crystal & symmetry & method & maximum plasma frequency [eV] \\
\hline
Sc₂Fe₂Sn₂C & C2/m & ML-r²SCAN & 2.69 \\
ZrAg₄Zn₅ & P4/mmm & ML-r²SCAN & 6.92 \\
Ca₂IrAu₃Al₄ & P4̄m2 & ML-r²SCAN & 5.25 \\
TiPd6Ir & I4/mmm & ML-r²SCAN & 4.46 \\
Ge₃Mg₃RhPt₂ & P6̄2m & ML-r²SCAN & 5.17 \\
Sc₇Ir₂Se₂ & Imm2 & ML-r²SCAN & 2.17 \\
Y₃InCa₃ & C2/m & ML-r²SCAN & 1.90 \\
Eu6BiSe2Br3 & C2/m & ML-r²SCAN+rVV10 & 0.78 \\
ordered Ti₀.₅Hf₁.₅N & P3̄m1 & ML-r²SCAN & 3.29 \\
Ba₃TbAlV₆Ru₃ & Pm & ML-r²SCAN & 2.19 \\
Sc₆Te₆Ir₂Pd₉ & Amm2 & ML-r²SCAN & 3.31 \\
Sc₃Pd₂ & P3̄m1 & ML-r²SCAN & 3.91 \\
CoNb₄C₂O₄ & P2/m & ML-r²SCAN & 3.25 \\
Ba4Sn3Cu5 & P-6m2 & ML-r²SCAN & 3.39 \\
MnBe₂PtN & P4/mmm & ML-r²SCAN & 4.58 \\
LaPt6Si4 & P-6m2 & ML-r²SCAN & 3.78 \\